A fitted model's guesses for materials that may not exist:

* P-43m Cu3VSe4(110) on P63/m Sr3GaN3(0001): ML-r2SCAN+rVV10 interfacial dipole 1.3 eV
* columbite CaNb2O6 (110) on top of tetragonal InGaSb2 (112) [zincblende (110)]: ML-r2SCAN+rVV10 interfacial dipole -0.4 eV
* Na3InO3 [C2/c]: ML-r2SCAN bulk modulus B 53 GPa
* Zr9Al6Co2Sn3Ru6Pt [C2/m]: ML-r2SCAN ρλ product along the least favorable axis 53 ×10⁻¹⁶ Ω m²